Estimates for ideal, clean interfaces

According to ML-estimated r²SCAN+rVV10, Pm-3m Ca3BiN (110) covered by Pm-3m SrTl (110) (remark: this method failed a lab check: work of separation) has a work of separation of 0.9 J m-2.
According to ML-estimated r²SCAN+rVV10, P4_2/n Zr3Ge (100) covered by Fdd2 Y3Ge5 (011) has a work of separation of 3.3 J m-2.
At the ML-estimated r²SCAN+rVV10 level, P-3m1 SrMg2N2 (0001) covered by P-62m CaAgAs (0001) shows a work of separation of 0.8 J m-2.
According to ML-estimated r²SCAN+rVV10, P-3m1 praseodymium oxysulfide (01-11) covered by Pm-3m potassium magnesium fluoride (100) has a work of separation of 0.9 J m-2.
According to ML-estimated r²SCAN+rVV10, P6_3/mmc thallium (0001) covered by P6_3/mmc Mo2GaC (10-12) has a work of separation of 1.7 J m-2.
At the ML-estimated r²SCAN+rVV10 level, P4_2/mnm magnesium fluoride (100) covered by P-3m1 platinum disulfide (0001) shows a work of separation of 0.2 J m-2.
According to ML-estimated r²SCAN+rVV10, R-3m PdCoO2 (01-12) covered by Pnma nickel monosilicide (001) has a work of separation of 2.5 J m-2.
According to ML-estimated r²SCAN+rVV10, I-42d copper aluminum disulfide (101) covered by R-3c alumina (0001) has a work of separation of 0.6 J m-2.
According to ML-estimated r²SCAN+rVV10, P-6m2 tungsten carbide (10-10) covered by Cmcm niobium monoboride (010) has a work of separation of 5.4 J m-2.
According to ML-estimated r²SCAN+rVV10, La(111) on La-ended La2SiO5(010) (X1 oxyorthosilicate structure) (remark: this method failed a lab check: a work of adhesion's change between two substrates) has a work of separation of 1.3 J m-2.
At the ML-estimated r²SCAN+rVV10 level, Pm-3m Ca3SnO (100) covered by Fm-3m aluminum (111) (remark: this method failed a lab check: work of separation) shows a work of separation of 1 J m-2.
At the ML-estimated r²SCAN+rVV10 level, I41/amd YVO4(110) on Pnnm InS(101) shows a work of separation of 0.7 J m-2.
According to ML-estimated r²SCAN+rVV10, I4/mcm Nb5Ge3 (110) covered by Pm-3m TbHg (111) has a work of separation of 3.1 J m-2.
According to ML-estimated r²SCAN+rVV10, P4/mmm MnIr(112) on Fm-3m Al(100) has a work of separation of 4 J m-2.
At the ML-estimated r²SCAN+rVV10 level, R-3m thallium bismuth sulfide (0001) covered by Pnma iridium monosilicide (011) (remark: this method failed a lab check: work of separation) shows a work of separation of 0.5 J m-2.
According to ML-estimated r²SCAN+rVV10, I4_1/a strontium tungstate (001) covered by I4/mmm Hf3Te2 (001) (remark: this method failed a lab check: work of separation) has a work of separation of 0.4 J m-2.
According to ML-estimated r²SCAN+rVV10, Pnma germanium selenide (100) covered by P6_3/mmc cobalt (0001) (remark: this method failed a lab check: work of separation) has a work of separation of 1.6 J m-2.
At the ML-estimated r²SCAN+rVV10 level, P6/mmm yttrium diboride (11-20) covered by P2_13 cobalt monosilicide (100) shows a work of separation of 2.7 J m-2.
According to ML-estimated r²SCAN+rVV10, Pm-3m TmAu (110) covered by Fd-3m TiW (111) [bcc (111)] has a work of separation of 3.2 J m-2.
According to ML-estimated r²SCAN+rVV10, Pm-3m HoHg (100) covered by Cmcm nickel monoboride (010) has a work of separation of 3.1 J m-2.
At the ML-estimated r²SCAN+rVV10 level, P-3m1 AgScSe2 (0001) covered by I4/mmm Gd2BiO2 (001) (remark: this method failed a lab check: work of separation) shows a work of separation of 1.9 J m-2.
At the ML-estimated r²SCAN+rVV10 level, Fm-3m cobalt (111) covered by P6/mmm titanium diboride (10-12) shows a work of separation of 4.3 J m-2.
According to ML-estimated r²SCAN+rVV10, Pm-3m TiRu (110) covered by C2/m Ni3Sn4 (100) has a work of separation of 3.3 J m-2.
According to ML-estimated r²SCAN+rVV10, I4/mmm Y2BiO2 (101) covered by P6_422 tantalum disilicide (10-10) has a work of separation of 1.6 J m-2.